At the ML-DFT-r2SCAN level, Zr9Ta2Fe5Ir2 (P4/mmm) shows a stiffness coefficient c11 of 230 GPa.

At the ML-r²SCAN+rVV10 level, the Ba-Pd-Pt-Bi compound BaPdPtBi2 (P21/m, monoclinic) shows a stiffness coefficient c11 of 110 GPa.

At the ML-DFT-r2SCAN level, SrAu4Al8 (I4/mmm) shows a stiffness coefficient c11 of 186 GPa.

According to ML-DFT-r2SCAN, AuNi3Sc6Hf6Sr3 (Cmmm, orthorhombic) has a stiffness coefficient c11 of 107 GPa.

According to ML-DFT-r2SCAN, Zr3Ga5 (Cmcm) has a stiffness coefficient c11 of 208 GPa.

At the ML-DFT-r2SCAN level, the Cr-Cu-Pd-Rh compound Cr2Cu3Pd10Rh (Cm, monoclinic) shows a stiffness coefficient c11 of 247 GPa.

At the ML-DFT-r2SCAN level, MgZr2O (magnesium zirconium oxide) (R-3m, rhombohedral) shows a stiffness coefficient c11 of 200 GPa.

According to ML-DFT-r2SCAN, YbO2K (P21/m, monoclinic) has a stiffness coefficient c11 of 168 GPa.

At the ML-r²SCAN+rVV10 level, ZnRhTe4 (zinc rhodium telluride) (P2/m, monoclinic) shows a stiffness coefficient c11 of 82 GPa.

According to ML-DFT-r2SCAN, Y2Zr3Si (yttrium zirconium silicide) (P-3m1, trigonal) has a stiffness coefficient c11 of 130 GPa.

According to ML-r²SCAN+rVV10, ZnSnS3 (zinc tin sulfide) (P21/c, monoclinic) has a stiffness coefficient c11 of 51 GPa.

According to ML-DFT-r2SCAN, the V-Mn-Ir-Ga compound VMnIrGa (I-4m2, tetragonal) has a stiffness coefficient c11 of 238 GPa.

At the ML-r²SCAN+rVV10 level, C18H20O8P2Sc (C2, monoclinic) shows a stiffness coefficient c11 of 31 GPa.

At the ML-r²SCAN+rVV10 level, C8H10N2O2 (Pna21, orthorhombic) shows a stiffness coefficient c11 of 26 GPa.

At the ML-DFT-r2SCAN level, MgIr5 (Amm2) shows a stiffness coefficient c11 of 525 GPa.

At the ML-r²SCAN+rVV10 level, CH4KO7P2Sm (P21/c) shows a stiffness coefficient c11 of 88 GPa.